Estimates, from a fitted model

For each compound: ML-estimated Debye temperature [kelvin]; ML-estimated volume per atom [Å³]; ML-estimated temperature of fusion [K]; ML-estimated highest phonon frequency [cm⁻¹]; ML-estimated shear modulus [GPa]
CaTeAs is 233 27 1416 250 24.9
Nb0.1Ge0.9Se2 is 179 28 944 340 12.0
Sr₂InS₆Rh is 273 22 1293 380 26.4
Ca₃TaSi₂Cr₃O₁₄ is 528 11.7 2004 990 59
orthorhombic Ca₂PrO₄ (calcium praseodymium oxide) (No. 55) is 456 14.5 2128 600 60
In₂Co₇ intermetallic is 302 13.0 1340 260 49.4
Sr₄Co intermetallic is 135 46 825 150 5.7
Pt0.029Ir0.551Rh0.36Se2 is 234 19.0 1396 260 43.4
ordered PrBr₄.₅Cl₄.₅ is 124 33 394 360 4.82
Ga₀.₅Al₀.₅Br₃ (gallium aluminum bromide) is 119 33 403 420 4.89
NHfInC is 389 13.5 1949 770 96
FBi is 151 21 688 230 15.2
NaSiPO is 413 17.4 1287 870 27.8
AgMn₂As₂RhS₃ is 268 18.4 1160 370 32.8
Al₂Cu₆Ru intermetallic is 343 12.6 1278 330 56
Sm₂Hf₂O₇ (samarium hafnium oxide) is 459 13.5 2625 770 94
La₃Pd₂₀Sb₆ (lanthanum palladium antimonide) is 217 18.1 1492 200 34.0
Nb₂PtSn intermetallic is 291 18.3 1902 220 71
CoCu₄Pt₅ intermetallic is 294 13.4 1461 240 74
Rh4Sr7Sb6 is 223 28 1466 190 27.7
YInAs is 232 25 1557 210 31.9
Nb₀.₉₇V₀.₀₃C (niobium vanadium carbide) is 780 11.0 3604 600 203
CeIn₂Pt₂ intermetallic is 181 22 1549 180 32.0
Na2Sn2Sb2O (I4/mmm) is 176 26 805 420 14.5
ordered Cs₀.₄Li₀.₆F is 272 16.3 863 380 16.0
tetragonal MoGa₂ intermetallic (No. 139) is 397 15.4 1497 280 80
Na1.88Li0.12CoTe2 is 167 27 913 280 9.8
ZrTaTi intermetallic is 183 19.7 1849 250 28.0
LaSr₀.₆₃Ba₀.₃₇NiO₄ is 376 13.5 1814 650 62
Y₅Si₁.₉₆Sb₁.₀₄ is 311 25 2097 300 47.7
PrSi3 is 397 18.9 1450 380 48.9
CsMgAs (cesium magnesium arsenide) is 213 31 1280 280 16.3